Predictions of a model fitted to DFT for known or invented materials:

## hexagonal ScMnRuC (P-6m2, No. 187)
ML-DFT-r2SCAN results
plasma energy: 2.9 eV